Machine-learning estimates, not calculations

1. tetragonal SnO (space group P4/nmm), N diffusing interstitially, tetragonal, 1+ charge state: ML-DFT (r2SCAN) migration barrier 1.14 eV